| Crystal | Space group | System | Functional | Remark | Result |
|---|---|---|---|---|---|
| Cs3Rb3TaPS8 | P-43m | Ta on Rb's site | ML-DD-RSH-CAM | further charges may be stable | (+/0) defect level above the top of the valence band 3.04 eV |
| tetragonal lanthanum copper oxyselenide (101) on cubic SiGe(110) | - | - | ML-r2SCAN+rVV10 with HSE06 band edges | - | barrier height for holes going from the film to the substrate -0.67 eV |
| (110) tetragonal Co1 Ga2 Ni9 surface | P4/mmm | - | ML-r2SCAN | - | electron work function 4.48 eV |
| rhombohedral Ca1 In4 Pr5 Rh2 | R3m | - | ML-r2SCAN | 4f levels left out | estimated band gap 0.00 eV |
| Ba3Zr2O7 | I4/mmm | Er on Ba's site | ML-HSE06 | further charges may be stable; 4f levels left out | (+/0) defect level above the top of the valence band 4.75 eV |
| hexagonal Br2 H1 K1 | P6_3/mmc | - | ML-r2SCAN | - | ΔEf -1.12 eV/atom |
| amorphous LaTiSe (atomic ratio La:Ti:Se = 25:18:57) | - | - | ML-r2SCAN+rVV10 | a learned potential made the glass | ΔE_form -1.63 eV/atom |
| B3 beryllium telluride (110)/inverse perovskite potassium auride oxide (110) junction | - | - | ML-r2SCAN+rVV10 | this method failed a lab check | work per unit area to separate the interface into two free surfaces 0.26 J m-2 |
| In0.125Al0.0625Ga0.8125As/CdSTe (Te fraction 0.3125) on a (001) InP substrate | - | - | ML-HSE06 + SOC | this method failed a lab check | barrier height for electrons going from the first layer to the second layer -0.08 eV |
| tetragonal Be1 Te4 Y2 | I-4 | - | ML-r2SCAN | - | shear modulus G 21.1 GPa |
| triclinic Li1 O8 Pr1 S2 | P-1 | - | ML-r2SCAN | - | static k value 8.4 |
| monoclinic Ag1 Ba2 O6 W1 | C2/m | - | ML-r2SCAN | - | mh 1.43 m_e |